Task: estimate the ML-r2SCAN result for Ga3Lu/a-SiO2 (remark: a learned potential made the glass; this method failed a lab check).
Answer: effective work function 3.9 eV

Q: What does ML-r2SCAN give for CaY on amorphous Al2O3 (remark: a learned potential made the glass; this method failed a lab check)?
A: The effective work function is 3.3 eV.

Q: What does ML-r2SCAN give for crystalline Si3Ti/a-Al2O3 (remark: a learned potential made the glass; this method failed a lab check)?
A: The effective work function is 4.1 eV.

Task: estimate the ML-r2SCAN result for Bi3Zr on amorphous HfO2 (remark: a learned potential made the glass; this method failed a lab check).
Answer: effective work function 3.9 eV